{"compound": "β-AlIn0.25Ga0.75O3/β-Al0.5In0.25Ga1.25O3 heterostructure, coherently strained to (010)-oriented β-Ga2O3", "method": "an ML model of a dielectric-dependent hybrid + spin-orbit coupling", "remark": "this method failed a lab check", "conduction band offset ΔE_c (positive if lower in β-AlIn0.25Ga0.75O3) [eV]": -0.40}